At the ML-DFT (r2SCAN) level, Ni₄GaZn₃ (space group #146) shows a Debye characteristic temperature of 347 K.